A fitted model's guesses for materials that may not exist (not simulated directly):

| Compound | Theory | Remark | Predicted Tauc gap [eV] |
|---|---|---|---|
| a-(ZrO2)0.857(Y2O3)0.103(Nb2O5)0.04 | ML-r²SCAN with HSE06's shift | a learned potential made the glass; this method failed a lab check | 4.72 |